Pt9Dy2Si3 (C2/c, no. 15) by ML-r²SCAN => plasma frequency 2.71 eV
BiCo3NbTi2O13 (Cc, no. 9) by ML-r²SCAN+U => hole mass 5.9 m_e
PdBa6S5(31-1) slab (C2/m, no. 12) by ML-r²SCAN+rVV10 => ionization potential 3.83 eV
interface between CuZn(110) and LiF(110) by ML-r²SCAN+rVV10 (remark: this method failed a lab check) => work of separation 0.48 J/m²
Ta2MgO6 (Pbcn, no. 60), native Ta interstitial, at the allowed chemical potentials that minimize its formation energy by ML-r²SCAN with HSE06 band edges (remark: further charges may be stable) => formation energy with Fermi level in mid gap -1.73 eV
amorphous Te0.75As0.14Si0.11 by ML-r²SCAN+D3 (remark: a learned potential made the glass) => formation energy 0.09 eV/atom
interface between Co(0001) and Bi2O3(010) by ML-r²SCAN+rVV10 with HSE06 band edges => electron barrier 1.15 eV
Tl2SnGeSe4 (I-42m) by ML-r²SCAN and r²SCAN+rVV10 => electronic permittivity 10.2
film of tetragonal Si3Ge(110) [diamond structure (100)] on monoclinic LaVO4(010) by ML-r²SCAN+rVV10 (remark: this method failed a lab check) => work of separation 1.06 J/m²
ScInS (Pnma) by ML-r²SCAN (remark: without LO-TO splitting) => top optical phonon 332 cm⁻¹
a-SiO2/a-HfO2 heterostructure with a ternary oxide interlayer of 50 cation% Ge and 50 cation% Rb by ML-r²SCAN (remark: a learned potential made the glass; this method failed a lab check; the HfO2 is largely crystalline) => threshold shift -1.088 V
amorphous Hf0.96P0.04O2.02 by ML-r²SCAN+rVV10 (remark: a learned potential made the glass) => formation energy -3.68 eV/atom
Sn7SiO16 (C2) by ML-r²SCAN => shear modulus 78 GPa
NbCuO3 (C2/m, no. 12), interstitial H atom by ML-DD-RSH-CAM (remark: further charges may be stable) => transition level above valence band (+1/0) 2.14 eV
orthorhombic IrSi(101)/trigonal La2O3(01-11) interface by ML-r²SCAN+rVV10 with HSE06 band edges (remark: this method failed a lab check) => electron barrier 2.11 eV
Mg2Si3B10 (P6/mmm, no. 191) by ML-r²SCAN => shear modulus 119 GPa